Ir(111) on HfSiO4(100) (zircon structure) by ML-r2SCAN+rVV10 with HSE06 band edges → n-type Schottky barrier 3.27 eV
CuAlO2(01−12) (delafossite structure)–Cr(110) interface by ML-r2SCAN+rVV10 with HSE06 band edges → n-type Schottky barrier 1.71 eV